Approximate values from a learned model for possibly hypothetical materials (not calculations):

ML-r2SCAN+rVV10 run on ZrSiS/single-layer PdSe2 junction finished: unrelaxed work of separation = 0.3 J/m²
ML-r2SCAN+rVV10 run on monolayer WSe2 on Td-MoTe2 finished: unrelaxed work of separation = 0.3 J/m²
ML-r2SCAN+rVV10 run on VSe2/single-layer ZrS2 junction finished: unrelaxed work of separation = 0.3 J/m²
ML-r2SCAN+rVV10 run on RuAl (110)/single-layer PdS2 junction finished: unrelaxed work of separation = 2.8 J/m²